Predictions of a model fitted to DFT for materials that may not exist (not first-principles results):

ML-r2SCAN+rVV10 with HSE06 band edges run on Pm-3m YZn(100) on Pnma La2TiO5(100) (remark: this method failed a lab check) finished: electron barrier = 0.59 eV
ML-r2SCAN+rVV10 with HSE06 band edges run on C15 YPt2(100) on top of cubic K2O(111) (remark: this method failed a lab check) finished: electron barrier = 0.49 eV
ML-r2SCAN+rVV10 with HSE06 band edges run on Pm-3n V3Ge(100) on Fm-3m SnTe(110) (remark: this method failed a lab check) finished: electron barrier = 0.32 eV
ML-r2SCAN+rVV10 with HSE06 band edges run on hexagonal SrAg5(11-21) on top of cubic MgAl2O4(100) (remark: this method failed a lab check) finished: electron barrier = 2.97 eV
ML-r2SCAN+rVV10 with HSE06 band edges run on cubic ScAl3(100) on top of trigonal Ge2As2Te5(0001) (remark: this method failed a lab check) finished: electron barrier = -0.02 eV
ML-r2SCAN+rVV10 with HSE06 band edges run on α2-Ti3Al(10-10) on top of monoclinic ScNbO4(010), fit 4 (remark: this method failed a lab check) finished: electron barrier = 0.78 eV
ML-r2SCAN+rVV10 with HSE06 band edges run on bcc Na(110) on top of monoclinic HfSe3(101) (remark: this method failed a lab check) finished: electron barrier = 0.38 eV
ML-r2SCAN+rVV10 with HSE06 band edges run on hexagonal Ti2InN(0001) on top of rhombohedral TlBiS2(10-14) (remark: this method failed a lab check) finished: electron barrier = -0.17 eV